Task: estimate the ML model of a dielectric-dependent hybrid + SOC result for the interface of LaAlxSc1−xO3 (x = 0.5) with Sr0.5Pb0.5Hf0.25Ti0.75O3, coherently strained to (001)-oriented Ba0.5Pb0.5Hf0.25Sn0.75O3 (remark: this method failed a lab check).
Answer: conduction band offset E_c(Sr0.5Pb0.5Hf0.25Ti0.75O3) − E_c(LaAl0.5Sc0.5O3) -2.61 eV

Q: What does an ML model of a dielectric-dependent hybrid + SOC give for the interface of KNbO3 with NaTaO3, coherently strained to (001)-oriented NaTaO3 (remark: this method failed a lab check)?
A: The conduction band offset E_c(NaTaO3) − E_c(KNbO3) is 1.17 eV.

Q: What does an ML model of a dielectric-dependent hybrid + SOC give for NaTaO3/Ba0.5Pb0.5TiO3 on SrTiO3(001) (remark: this method failed a lab check)?
A: The conduction band offset E_c(Ba0.5Pb0.5TiO3) − E_c(NaTaO3) is -0.61 eV.

Q: What does an ML model of a dielectric-dependent hybrid + SOC give for the interface of La0.5Y0.5Al0.25Sc0.75O3 with SrHfxTi1−xO3 (x = 0.25), coherently strained to (001)-oriented PbHf0.75Ti0.25O3 (remark: this method failed a lab check)?
A: The conduction band offset E_c(SrHf0.25Ti0.75O3) − E_c(La0.5Y0.5Al0.25Sc0.75O3) is -2.55 eV.

Task: estimate the ML model of a dielectric-dependent hybrid + SOC result for β-Al1.25Ga0.75O3/β-Al0.5Ga1.5O3 on β-In0.25Ga1.75O3(010) (remark: this method failed a lab check).
Answer: conduction band offset E_c(β-Al0.5Ga1.5O3) − E_c(β-Al1.25Ga0.75O3) -0.78 eV

Q: What does an ML model of a dielectric-dependent hybrid + SOC give for the interface of CaSnO3 with BaxPb1−xHfO3 (x = 0.5), coherently strained to (001)-oriented Ba0.5Pb0.5HfO3 (remark: this method failed a lab check)?
A: The conduction band offset E_c(Ba0.5Pb0.5HfO3) − E_c(CaSnO3) is 1.21 eV.

Task: estimate the ML model of a dielectric-dependent hybrid + SOC result for NaTaO3/Sr0.5Ca0.5Sn0.25Ti0.75O3 on SmScO3(001) (remark: this method failed a lab check).
Answer: conduction band offset E_c(Sr0.5Ca0.5Sn0.25Ti0.75O3) − E_c(NaTaO3) -0.15 eV

Q: What does an ML model of a dielectric-dependent hybrid + SOC give for Ba0.5Pb0.5SnO3/LaLuO3 on SrHfO3(001) (remark: this method failed a lab check)?
A: The conduction band offset E_c(LaLuO3) − E_c(Ba0.5Pb0.5SnO3) is 3.95 eV.

Q: What does an ML model of a dielectric-dependent hybrid + SOC give for CaSnO3/SrSnO3 on K0.5Na0.5TaO3(001) (remark: this method failed a lab check)?
A: The conduction band offset E_c(SrSnO3) − E_c(CaSnO3) is -0.32 eV.

Q: What does an ML model of a dielectric-dependent hybrid + SOC give for the interface of β-(AlxGa1−x)2O3 (x = 0.75) with β-AlxIn1−xGaO3 (x = 0.75), coherently strained to (−201)-oriented β-Ga2O3 (remark: this method failed a lab check)?
A: The conduction band offset E_c(β-Al0.75In0.25GaO3) − E_c(β-Al1.5Ga0.5O3) is -0.68 eV.

Task: estimate the ML model of a dielectric-dependent hybrid + SOC result for the interface of KTaO3 with NaSbO3, coherently strained to (001)-oriented AgNbO3 (remark: this method failed a lab check).
Answer: conduction band offset E_c(NaSbO3) − E_c(KTaO3) -1.13 eV

Task: estimate the ML model of a dielectric-dependent hybrid + SOC result for the interface of AgTaO3 with KTaO3, coherently strained to (001)-oriented LaInO3 (remark: this method failed a lab check).
Answer: conduction band offset E_c(KTaO3) − E_c(AgTaO3) -0.12 eV

Task: estimate the ML model of a dielectric-dependent hybrid + SOC result for PbTiO3/K0.5Ag0.5TaO3 on LaAl0.75In0.25O3(001) (remark: this method failed a lab check).
Answer: conduction band offset E_c(K0.5Ag0.5TaO3) − E_c(PbTiO3) 0.23 eV

Task: estimate the ML model of a dielectric-dependent hybrid + SOC result for the interface of β-Al0.25In0.25Ga1.5O3 with β-(AlxIn1−x)2O3 (x = 0.75), coherently strained to (−201)-oriented β-Al0.75Ga1.25O3 (remark: this method failed a lab check).
Answer: conduction band offset E_c(β-Al1.5In0.5O3) − E_c(β-Al0.25In0.25Ga1.5O3) 0.87 eV

Task: estimate the ML model of a dielectric-dependent hybrid + SOC result for the interface of LaScxIn1−xO3 (x = 0.75) with NaNbxSb1−xO3 (x = 0.5), coherently strained to (001)-oriented InYO3 (remark: this method failed a lab check).
Answer: conduction band offset E_c(NaNb0.5Sb0.5O3) − E_c(LaSc0.75In0.25O3) -2.48 eV

Task: estimate the ML model of a dielectric-dependent hybrid + SOC result for the interface of KxAg1−xTaO3 (x = 0.5) with NaxAg1−xTaO3 (x = 0.5), coherently strained to (001)-oriented KTaO3 (remark: this method failed a lab check).
Answer: conduction band offset E_c(Na0.5Ag0.5TaO3) − E_c(K0.5Ag0.5TaO3) 0.19 eV